Output of a DFT surrogate for possibly hypothetical materials (not calculations):

crystal & functional & remark & predicted E_Tauc [eV] \\
\hline
amorphous Sb₄₂Te₂₇Se₃₁ & ML-r²SCAN with HSE06's shift & a learned potential made the glass; this method failed a lab check & 0.92 \\
amorphous Si₀.₉₃Y₀.₀₇O₀.₂₅₁N₁.₁₄₃ & ML-r²SCAN with HSE06's shift & a learned potential made the glass; this method failed a lab check & 4.50 \\
amorphous Ge₃₆Sb₁₄Te₄₂S₈ & ML-r²SCAN with HSE06's shift & a learned potential made the glass; this method failed a lab check & 0.46 \\
amorphous Al₀.₅₅Zr₀.₄₅O₁.₀₁₁N₀.₄₇₆ & ML-r²SCAN with HSE06's shift & a learned potential made the glass; this method failed a lab check & 3.77 \\
amorphous (La₂O₃)₀.₂₆₆(HfO₂)₀.₃₅₄(WO₃)₀.₂₀₃(TeO₂)₀.₁₇₇ & ML-r²SCAN with HSE06's shift & a learned potential made the glass; this method failed a lab check & 4.12 \\
amorphous Si97Mo3 oxynitride with 52% N & ML-r²SCAN with HSE06's shift & a learned potential made the glass; this method failed a lab check & 4.09 \\
amorphous (Nb₂O₅)₀.₃₁₆(SiO₂)₀.₃₅₅(TiO₂)₀.₃₂₉ & ML-r²SCAN with HSE06's shift & a learned potential made the glass; this method failed a lab check & 4.29 \\
amorphous Ge₁₁Te₇₈Se₁₁ & ML-r²SCAN with HSE06's shift & a learned potential made the glass; this method failed a lab check & 0.62 \\
amorphous (HfO₂)₀.₆₂(SiO₂)₀.₂₇(TiO₂)₀.₁₁ & ML-r²SCAN with HSE06's shift & a learned potential made the glass; this method failed a lab check & 4.43 \\
amorphous (HfO₂)₀.₃₇(ZrO₂)₀.₃₄(SiO₂)₀.₂₉ & ML-r²SCAN with HSE06's shift & a learned potential made the glass; this method failed a lab check & 5.47 \\
amorphous Nb₆Te₄₅Se₄₉ & ML-r²SCAN with HSE06's shift & a learned potential made the glass; this method failed a lab check & 0.74 \\
amorphous Ti₀.₇₂La₀.₂₈O₁.₁₁₁N₀.₄₉₉ & ML-r²SCAN with HSE06's shift & a learned potential made the glass; this method failed a lab check & 3.31 \\
amorphous (La₂O₃)₀.₄₄₅(Ga₂O₃)₀.₃₇₃(SiO₂)₀.₁₈₂ & ML-r²SCAN with HSE06's shift & a learned potential made the glass; this method failed a lab check & 4.94 \\
amorphous In₀.₇₇Al₀.₁₂B₀.₁₁O₀.₇₁₉N₀.₅₂₁ & ML-r²SCAN with HSE06's shift & a learned potential made the glass; this method failed a lab check & 1.96 \\
amorphous Ge₂₆Si₄₇S₂₇ & ML-r²SCAN with HSE06's shift & a learned potential made the glass; this method failed a lab check & 1.18 \\
amorphous Ge₃₂As₅₇Te₁₁ & ML-r²SCAN with HSE06's shift & a learned potential made the glass; this method failed a lab check & 0.51 \\
amorphous Sn14Te80Se6 & ML-r²SCAN with HSE06's shift & a learned potential made the glass; this method failed a lab check & 0.32 \\
amorphous Zn44Sb36Mo20 oxide & ML-r²SCAN with HSE06's shift & a learned potential made the glass; this method failed a lab check & 3.56 \\
amorphous (SiO₂)₀.₆₁₅(Al₂O₃)₀.₂₃₇(ZrO₂)₀.₁₀₃(Ta₂O₅)₀.₀₄₅ & ML-r²SCAN with HSE06's shift & a learned potential made the glass; this method failed a lab check & 5.56 \\
amorphous (ZrO₂)₀.₅₆₁(Ta₂O₅)₀.₂₂(TiO₂)₀.₂₂ & ML-r²SCAN with HSE06's shift & a learned potential made the glass; this method failed a lab check & 4.46 \\
amorphous Hf41B39Y20 oxide & ML-r²SCAN with HSE06's shift & a learned potential made the glass; this method failed a lab check & 5.88 \\
amorphous (GeO₂)₀.₅₇₅(Ta₂O₅)₀.₁₄₉(ZrO₂)₀.₂₇₆ & ML-r²SCAN with HSE06's shift & a learned potential made the glass; this method failed a lab check & 5.07 \\
amorphous Zr₀.₅₂Si₀.₄₈O₀.₄₇₈N₁.₀₁₅ & ML-r²SCAN with HSE06's shift & a learned potential made the glass; this method failed a lab check & 3.28 \\
amorphous La₉Ge₃₀S₆₁ & ML-r²SCAN with HSE06's shift & a learned potential made the glass; this method failed a lab check & 2.46 \\